compound & space group & case & method & remark & (+1/0) charge transition level above the VBM [eV] \\
\hline
Rb$_{3}$Y(AsO$_{4}$)$_{2}$ & P-3m1 & Mg$_{O}$ defect & ML-HSE06 & further charges may be stable & 3.4 \\
CaCuPdF$_{6}$ & P4$_{2}$nm & Mn$_{Pd}$ defect & ML-HSE06 & further charges may be stable & 1.5 \\
Sr$_{2}$ZnSiS$_{5}$ & Pnma & Br$_{S}$ defect & ML-r²SCAN+rVV10 with HSE06 band edges & further charges may be stable & 2.9 \\
RaSr$_{5}$Te$_{6}$ & C2/m & Te$_{i}$ defect & ML-r²SCAN with HSE06 band edges & further charges may be stable & 0.3 \\
Li8N2Te & I41md & Si on N's site & ML-HSE06 & further charges may be stable & 1.4 \\
InSc2N3 & Cmc21 & Sc vacancy & ML-r²SCAN with HSE06 band edges & further charges may be stable & 1.4 \\
ordered Sc$_{0.125}$In$_{0.875}$N & Cm & In$_{N}$ defect & ML-r²SCAN with HSE06 band edges & further charges may be stable & 1.2 \\
BaCu$_{2}$O$_{2}$ & I4$_{1}$/amd & vanadium substitutional on copper & ML-HSE06 & further charges may be stable & 1.9 \\
ordered W$_{0.5}$Mo$_{0.5}$S$_{2}$ & P-6m2 & Sb$_{Mo}$ defect & ML-DD-RSH-CAM & further charges may be stable & 0.2 \\
Nb2PS10 & P21212 & F on S's site & ML-HSE06 & further charges may be stable & 0.5 \\
Ge$_{2}$SiAs$_{3}$ & C2/m & Se$_{As}$ defect & ML-HSE06 & further charges may be stable & 1.1 \\
LiCa$_{2}$SiN$_{3}$ & P2$_{1}$/c & Vac$_{N}$ defect & ML-DD-RSH-CAM & further charges may be stable & 3.7 \\
CsMgBi & P2$_{1}$3 & Sr$_{Cs}$ defect & ML-DD-RSH-CAM & further charges may be stable & 1.2 \\
ordered Hg$_{0.25}$Cd$_{0.75}$Te & P-43m & Ni$_{i}$ defect & ML-HSE06 & further charges may be stable & 0.7 \\
Sr2AlGeN & P21/m & Al vacancy & ML-r²SCAN+rVV10 with HSE06 band edges & further charges may be stable & 0.5 \\
CaMgSi & F-43m & As$_{Si}$ defect & ML-r²SCAN with HSE06 band edges & further charges may be stable & 0.8 \\
CuGa$_{3}$As$_{2}$Se$_{2}$ & P-4m2 & Si$_{Ga}$ defect & ML-r²SCAN with HSE06 band edges & further charges may be stable & 1.0 \\
PtS$_{2}$ & R-3m & Br$_{S}$ defect & ML-HSE06 & further charges may be stable & 1.3 \\
BaTaSbO$_{6}$ & P-31c & H$_{i}$ defect & ML-r²SCAN with HSE06 band edges & further charges may be stable & 3.9 \\
Sc$_{2}$WO$_{6}$ & P4$_{2}$/mnm & Zr$_{Sc}$ defect & ML-r²SCAN with HSE06 band edges & further charges may be stable & 3.2 \\
TmInN$_{2}$ & R-3m & N$_{i}$ defect & ML-HSE06 & further charges may be stable; 4f levels left out & 1.1 \\
ordered AgInTe$_{0.5}$Se$_{1.5}$ & C2 & Sn$_{In}$ defect & ML-r²SCAN+rVV10 with HSE06 band edges & further charges may be stable & 0.9 \\
Cs$_{2}$KRuO$_{4}$ & I-4 & Ru$_{K}$ defect & ML-r²SCAN with HSE06 band edges & further charges may be stable & 1.7 \\
Li2V4O11 & C2/m & interstitial H & ML-r²SCAN with HSE06 band edges & further charges may be stable & 2.7 \\